Throughout this document, values are a machine-learned model's estimates of what the named functional would produce, not calculations or measurements. Some random noise has been added.

Within estimated r²SCAN, the dopant segregation energy for the tellurium-on-Si substitution at the PdIn (CsCl type)/SiGe(001) interface (remark: an idealized interface) comes to -2.1 eV.
For ruthenium at an interstitial site placed at the Zr5Ge3-on-Si(001) interface (remark: an idealized interface), the solute segregation energy (energy with the dopant at its preferred interface site less that with it in the semiconductor) at the estimated r²SCAN level of theory is -2.68 eV.
Note on silver at an interstitial site at the plane of contact between TiGa3 and Si(001) (remark: an idealized interface): interface segregation energy (lowest-energy interface site minus semiconductor bulk site) with estimated r²SCAN is -2.1 eV.
What does estimated r²SCAN give for the segregation energy per atom (most stable interface position minus a position inside the semiconductor) of the Lu3Si5/Ge(110) heterointerface hosting the Mo_i defect (remark: an idealized interface)? -2.78 eV.
When an interstitial hafnium atom where Mo3Si meets SiGe(110) (remark: an idealized interface) is treated with estimated r²SCAN, the interface segregation energy (referenced to the dopant inside the semiconductor, negative if the best interface site attracts it) is -2.8 eV.
Estimated r²SCAN puts the interface segregation energy (lowest-energy interface site minus semiconductor bulk site) for Ni2B (relaxed from COD 1511265) on Si(001) with palladium at an interstitial site at the interface (remark: an idealized interface) at -1.1 eV.
The short answer is that the estimated r²SCAN interfacial segregation energy (energy at the preferred interface site, taking the semiconductor interior as zero) for selenium occupying one Si site at the boundary between Si(001) and a film of MoN (rock salt) (remark: an idealized interface) is -1.8 eV.
If you need the solute segregation energy (energy with the dopant at its preferred interface site less that with it in the semiconductor) for a single iron interstitial at the interface of Si(001) with an overlayer of TiSb (relaxed from COD 1531830) (remark: an idealized interface), estimated r²SCAN gives -2.0 eV.
With estimated r²SCAN, the segregation energy (dopant energy at the best interface site minus that inside the semiconductor) for interstitial gold where Ti5Sn3 meets Si(111) (remark: an idealized interface) is -3.2 eV.
[estimated r²SCAN] The segregation energy per dopant atom for La on SiGe(110) with aluminum occupying one Si site at the interface (remark: an idealized interface) is -0.6 eV.
According to estimated r²SCAN, the segregation energy (final minus initial energy as the dopant leaves the semiconductor interior for the best interface site) for ruthenium at an interstitial site at the buried interface of Y0.8Al0.2O1.5-covered Si(001) (remark: an idealized interface; a learned potential made the glass) equals -0.25 eV.
